MgPtSb (101) (space group Pnma)
functional: ML-r2SCAN meta-GGA
workfunction: 4.01 eV

SrBe2N2 (space group P-3m1), point defect V_N^×, N-rich limit
functional: ML-r2SCAN meta-GGA
formation energy: 4.12 eV

Cmcm Al2TiO5 (010) with a R-3m Sb (0001) overlayer
functional: ML-r2SCAN+rVV10 with HSE06 band edges
remark: this method failed a lab check
barrier height Φ_Bn: 0.51 eV

MgGaAlSnAs4 (space group P-1)
functional: ML-r2SCAN meta-GGA
formation energy per atom: -0.44 eV atom⁻¹

Ca2Y(BO3)2Cl (space group Pnma)
functional: ML-r2SCAN meta-GGA
high-frequency relative permittivity: 2.96

I4/mmm Ca4As2O (103) on an I-42d AgGaS2 (110) substrate
functional: ML-r2SCAN+rVV10 with HSE06 band edges
hole barrier from Ca4As2O into AgGaS2: 1.19 eV

LaYSe2 (space group R3m)
functional: ML-r2SCAN+rVV10
K_0: 78 GPa

Cu3Mg on amorphous Al2O3
functional: ML-r2SCAN meta-GGA
remark: a learned potential made the glass; this method failed a lab check
effective work function: 3.66 eV

CdAl2Se4 (space group I-4), point defect V_Se
functional: ML-HSE06 hybrid DFT
remark: further charges may be stable
acceptor level (0/-) above E_v: 2.70 eV

VAu2/InP (001)
functional: ML-r2SCAN with HSE06 band edges
remark: this method failed a lab check
barrier height Φ_Bn: 0.41 eV

beta-CuSCN (space group P6_3mc), point defect H_i
functional: ML-r2SCAN with HSE06 band edges
remark: further charges may be stable
acceptor level (0/-) above E_v: 1.10 eV

Na5GeAs3 (100) (space group Pnma)
functional: an ML model of the study of adsorption in HSE06+D4 (starting from r2SCAN's structures)
O* adsorption energy ΔE_ads (hybrid DFT, HSE06+D4): 0.47 eV